Approximate values from a learned model for possibly hypothetical materials:

When ordered Hf0.5Zr0.5S2O6 (P2_1/c, monoclinic) is calculated with ML-r2SCAN+U, the electron effective mass m* is 3 m_e.
When C3H10N2TeZn (Pbcm, orthorhombic) is calculated with ML-r2SCAN+rVV10, the electron effective mass m* is 0.8 m_e.
We ran ML-r2SCAN+U on Rb2FeHf2Sn8·2H2O (P-1, triclinic) and found that its electron effective mass m* is 0.7 m_e.
When AgAl3As2Te2 (Pm, monoclinic) is calculated with ML-r2SCAN+rVV10, the electron effective mass m* is 0.3 m_e.
We ran ML-r2SCAN meta-GGA on Lu2Zn6Th2O6S7 (P-4m2, tetragonal) and found that its electron effective mass m* is 0.4 m_e.
When BiNaO2 (P6_3/mmc, hexagonal) is calculated with ML-r2SCAN meta-GGA, the electron effective mass m* is 0.4 m_e.
When La3O4(NO3) (P321, trigonal) is calculated with ML-r2SCAN meta-GGA, the electron effective mass m* is 9 m_e.
We ran ML-r2SCAN+rVV10 on Ge9H8C9O8 (C2, monoclinic) and found that its electron effective mass m* is 1.6 m_e.
When Ba4Gd2Cd3S10 (Cmc2_1, orthorhombic) is calculated with ML-r2SCAN+rVV10, the electron effective mass m* is 0.6 m_e.
We ran ML-r2SCAN+rVV10 on K9Na3CdBe5F24 (R3, rhombohedral) and found that its electron effective mass m* is 0.7 m_e.
We ran ML-r2SCAN+rVV10 on Li2ThCl8 (C2/m, monoclinic) and found that its electron effective mass m* is 8 m_e.
We ran ML-r2SCAN meta-GGA on NaCoTiS3 (P2_1/m, monoclinic) and found that its electron effective mass m* is 1.2 m_e.